Estimated by a model fitted to DFT

monoclinic HfO₂, C_Hf-Na_Hf pair by ML-predicted hybrid DFT (HSE06) → complex binding energy (neutral defects, energy cost of separating the pair) 1.86 eV
ZnGaInO₄ (P2/m, No. 10), Sn_Ga-Crᵢ pair, an ordered alloy by ML-predicted hybrid DFT (HSE06) → complex binding energy (neutral defects, energy cost of separating the pair) 0.12 eV
wurtzite GaN, As_N-Clᵢ pair by ML-estimated hybrid DFT (HSE06) → complex binding energy (neutral defects, energy cost of separating the pair) 0.25 eV
alpha-Al₂O₃, Mo_Al-Ta_Al pair by ML-hybrid DFT (HSE06) → complex binding energy (neutral defects, energy cost of separating the pair) 1.44 eV
beta-Ga₂O₃, Ti_Ga-Gaᵢ pair by estimated hybrid DFT (HSE06) → complex binding energy (Ti_Ga¹⁺ + Gaᵢ³⁺ → (Ti_Ga-Gaᵢ)⁴⁺, energy cost of separating the pair) -0.92 eV